A fitted model's guesses (not calculations).

ML-r²SCAN run on Ho2ScRh7B2 (R3m, rhombohedral) (remark: 4f levels left out) finished: estimated band-gap energy = 0.00 eV